Approximate values from a learned model for known or invented materials (not simulated directly)

We ran ML-r2SCAN+rVV10 on a (010)-oriented CsAgCuVTe₄ surface [Pna2₁] and found that its surface energy σ is 0.2 J m⁻².

We ran ML-DFT (r2SCAN) on a (10-10)-oriented LiCoCu₂ surface [P-6m2] and found that its surface energy σ is 1.2 J m⁻².

We ran ML-DFT (r2SCAN) on a (010)-oriented Hf₃Nb₈PdPt₃ surface [P2/m] and found that its surface energy σ is 2.3 J m⁻².

We ran ML-r2SCAN+rVV10 on the (001) surface of Cu(BrO3)2 [P21/m] and found that its surface energy σ is 0.3 J m⁻².

We ran ML-r2SCAN+rVV10 on a (0001)-oriented YMg₂Bi₂ surface [P-3m1] and found that its surface energy σ is 0.5 J m⁻².

When a (102)-oriented lanthanum oxynitrate surface [Amm2] is calculated with ML-r2SCAN+U, the surface energy σ is 0.4 J m⁻².

We ran ML-DFT (r2SCAN) on a (10-12)-oriented lanthanum metaborate surface [P6₃] and found that its surface energy σ is 0.7 J m⁻².

We ran ML-DFT (r2SCAN) on the (211) surface of Hf2CoIrSb2 [I-42d] and found that its surface energy σ is 2.0 J m⁻².